Properties predicted by machine learning for materials that may not exist

When Li2ZnSiSe4 [I-4] is calculated with ML-r2SCAN+rVV10, the effective mass of holes is 0.9 mₑ.
When C6H10N4O4 [P-1] is calculated with ML-r2SCAN+rVV10, the effective mass of holes is 8 mₑ.
When Sr4MgSi2N6 [Fddd] is calculated with ML-r²SCAN, the effective mass of holes is 1.6 mₑ.
We ran ML-r2SCAN+rVV10 on Cs3Sc3Hg2Bi6Se6S15 [Pmm2] and found that its effective mass of holes is 1.1 mₑ.
We ran ML-r²SCAN on natrotantite (Na2Ta4O11) and found that its effective mass of holes is 3.2 mₑ.
We ran ML-r2SCAN+rVV10 on Cs2PaI4Br2 [P-1] and found that its effective mass of holes is 41 mₑ.
We ran ML-r2SCAN+rVV10 on Na2ZnSiSe3S [P21] and found that its effective mass of holes is 1.2 mₑ.
When BeTiN2 [Pna21] is calculated with an ML model of a calculation of effective masses (r2SCAN on HSE06's structure, without spin-orbit coupling), the average effective mass of holes is 1.2 mₑ.
When Li3BP2O8 [P-1] is calculated with ML-r²SCAN, the effective mass of holes is 10 mₑ.
When C11H11N3O2S [P-1] is calculated with ML-r2SCAN+rVV10, without spin-orbit coupling, averaged at 300 K, over all directions, the average effective mass of holes is 9 mₑ.
We ran ML-r²SCAN on Cs2TlInO4 [I-4] and found that its effective mass of holes is 3.1 mₑ.
We ran ML-r²SCAN on MgCdAs4 [P2221] and found that its effective mass of holes is 0.7 mₑ.
We ran ML-r²SCAN on ZnAl2Te2S2 [Pm] and found that its effective mass of holes is 0.6 mₑ.
We ran ML-r²SCAN on BeAlCrO4 [P4122] and found that its effective mass of holes is 8 mₑ.
When Fr2RbCoF6 [Immm] is calculated with ML-r2SCAN+U, the effective mass of holes is 19 mₑ.
We ran ML-r2SCAN+U+rVV10 on Cs4RbCo3Br13 [P21] and found that its effective mass of holes is 8 mₑ.
When MnZrSnO6 [P42nm] is calculated with ML-r2SCAN+U, the effective mass of holes is 2.0 mₑ.
We ran ML-r2SCAN+rVV10 on Tl4PaS4 [C2/m] and found that its effective mass of holes is 22 mₑ.
We ran ML-r2SCAN+rVV10 on P16H10CdGd4O4S2 [P-1] and found that its effective mass of holes is 2.8 mₑ.
When BaCaZnP2 [Cmc21] is calculated with ML-r2SCAN+rVV10, the effective mass of holes is 0.5 mₑ.
When Cs2CaCd2S4 [C2/m] is calculated with ML-r2SCAN+rVV10, the effective mass of holes is 1.5 mₑ.
We ran ML-r²SCAN on Y2NiTiO6 [P21/c] and found that its effective mass of holes is 5 mₑ.
We ran ML-r²SCAN on Sc2Zr5O13 [P-1] and found that its effective mass of holes is 4 mₑ.
When AlTi2V2S8 [Imm2] is calculated with ML-r²SCAN, the effective mass of holes is 4 mₑ.